# Values estimated by a neural network for materials that may not exist (not calculations)

C in Co at 500 K by ML-r2SCAN -> Gibbs energy of GB segregation -0.7 eV
calcium in copper at 750 K by ML-r2SCAN -> Gibbs energy of GB segregation -1.3 eV
lead in silver at 750 K by ML-r2SCAN -> Gibbs energy of GB segregation -0.3 eV
zinc in silver at 850 K by ML-r2SCAN -> Gibbs energy of GB segregation -0.1 eV
Hg in Rh at 400 K by ML-r2SCAN -> Gibbs energy of GB segregation -0.7 eV
bismuth in tantalum at 600 K by ML-r2SCAN -> Gibbs energy of GB segregation -0.7 eV
K in Pt at 600 K by ML-r2SCAN -> Gibbs energy of GB segregation -1.3 eV
Tc solute in hcp Co at 750 K by ML-r2SCAN -> Gibbs energy of GB segregation -0.2 eV
iodine in platinum at 700 K by ML-r2SCAN -> Gibbs energy of GB segregation -1.0 eV
tin in aluminum at 850 K by ML-r2SCAN -> Gibbs energy of GB segregation -0.6 eV
zirconium in ruthenium at 450 K by ML-r2SCAN -> Gibbs energy of GB segregation -0.7 eV
thallium in copper at 400 K by ML-r2SCAN -> Gibbs energy of GB segregation -0.8 eV
Te in Cu at 700 K by ML-r2SCAN -> Gibbs energy of GB segregation -0.9 eV
phosphorus in copper at 750 K by ML-r2SCAN -> Gibbs energy of GB segregation -0.8 eV
Tl in Al at 650 K by ML-r2SCAN -> Gibbs energy of GB segregation -0.7 eV
iodine in ruthenium at 800 K by ML-r2SCAN -> Gibbs energy of GB segregation -1.4 eV